Estimates, from a fitted model

# ML-estimated highest Γ-point phonon frequency [wavenumbers]; ML-estimated bulk modulus [gigapascals]; ML-estimated formation enthalpy [eV/atom]
KN = 1409 21.1 -0.13
Na6NiSi2O8 = 979 64 -2.36
Mg0.63Fe2.37O4 = 687 190 -1.96
Rb2CaF4 = 345 37.7 -3.49
Ca3Al5N7 = 807 142 -1.48
Ba2CaNbO6 = 792 123 -3.25
Te5Sb2Si2 (Fm-3m) = 350 34.3 -0.18
Cd(ClO3)2 = 1060 21.0 -0.38